# A fitted model's guesses for real and hypothetical materials

According to ML-r2SCAN, Ta8Al6Si7Ge2 (space group Pm-3m) has a Debye temperature of 439 K.

According to ML-r2SCAN, the yttrium silicide Y$_3$Si$_2$ (space group P4/mbm) has a Debye temperature of 398 K.

At the ML-r2SCAN level, TmPd6Al6 (space group P6/mmm) shows a Debye temperature of 389 K.

At the ML-r2SCAN level, the zinc telluride Zn$_2$Te$_5$ (space group P$\bar{1}$) shows a Debye temperature of 164 K.